Machine-learning estimates, not calculations

α-Al2O3 [R-3c], S on O's site next to interstitial K by ML-predicted DFT-HSE06 => binding energy (positive if they attract) (S_O(0) + K_i(+1) → S_O–K_i(+1)) 0.21 eV
SiC [P63mc], Ti migration by the vacancy mechanism, 4H, on Si's site, paired with a vacancy of Si, charge -1 by surrogate DFT-r2SCAN => migration barrier 4.32 eV
monoclinic HfO2, Hf-site Ta complexed with Hf-site B (Ta_Hf–B_Hf) by ML-estimated DFT-HSE06 => binding energy (positive if they attract) (Fermi level at the host's own trapped hole's level) -0.08 eV